Values estimated by a neural network for real and hypothetical materials.

Within ML-r2SCAN meta-GGA, GaMoO6Y (P2_12_12_1) is found to have a mean electron effective mass of 3 m_e.
AcHg2Mn5O16Pa (Ima2) was studied in ML-r2SCAN+U, where its mean electron effective mass equals 1.4 m_e.
Ba3Be2Lu2O7Se (P4/mmm) was studied in ML-r2SCAN meta-GGA, where its mean electron effective mass equals 0.6 m_e.
Within ML-r2SCAN meta-GGA, CO3Rb3 (Cmcm) is found to have a mean electron effective mass of 1.1 m_e.
Rb2Nd2IrO7 (R-3c) was studied in ML-r2SCAN meta-GGA, where its mean electron effective mass equals 6 m_e.
Within ML-r2SCAN meta-GGA, F6HfK2 (C2/c) is found to have a mean electron effective mass of 9 m_e.
Within ML-r2SCAN meta-GGA, FMgO5Sr2Ta (Cm) is found to have a mean electron effective mass of 1.3 m_e.
Within ML-r2SCAN+rVV10, Ag2Cl6Zr (R-3) is found to have a mean electron effective mass of 2.5 m_e.
Within ML-r2SCAN+rVV10, C15H10CsNO5 (P2_1) is found to have a mean electron effective mass of 9 m_e.
Within ML-r2SCAN+rVV10, C10H8CdF2Br2N2 (P2_1/c) is found to have a mean electron effective mass of 5 m_e.
N4Na3O12Rb (R32) was studied in ML-r2SCAN meta-GGA, where its mean electron effective mass equals 3 m_e.
CoGe2O6Zn (R-3) was studied in ML-r2SCAN+U, where its mean electron effective mass equals 0.3 m_e.
Within ML-r2SCAN+rVV10, C4HI2NO2 (P21/c) is found to have a mean electron effective mass of 4 m_e.
Within ML-r2SCAN+U, Br4Cl2Rb2U (C2/m) is found to have a mean electron effective mass of 16 m_e.
Ba2CaO3 (Cmc2_1) (carriers: electrons) was studied in ML-HSE06 with spin-orbit coupling where it matters, over all directions, where its mean electron effective mass equals 0.6 m_e.
Within ML-r2SCAN+rVV10, ordered CdTe0.8Se0.2 (R3m) is found to have a mean electron effective mass of 0.10 m_e.
F2O6Sb2Ti (P-1) was studied in ML-r2SCAN+rVV10, where its mean electron effective mass equals 0.8 m_e.
Within ML-r2SCAN+U, Co2F11Fe4O2 (P-1) is found to have a mean electron effective mass of 23 m_e.
Within ML-r2SCAN+U+rVV10, BaCl6Cs2V (P-3m1) is found to have a mean electron effective mass of 7 m_e.
Mg4(BH4)(BO3)2F (C2/c) was studied in ML-r2SCAN+rVV10, where its mean electron effective mass equals 0.8 m_e.
CaO5Pb (C2/c) was studied in ML-r2SCAN meta-GGA, where its mean electron effective mass equals 0.8 m_e.
KNiIrF6 (Imma) was studied in ML-r2SCAN+U, where its mean electron effective mass equals 4 m_e.
Within ML-r2SCAN+rVV10, C18H13ClN2O2 (P-1) is found to have a mean electron effective mass of 7 m_e.
KLiSrH4 (P21/m) was studied in ML-r2SCAN meta-GGA, where its mean electron effective mass equals 0.9 m_e.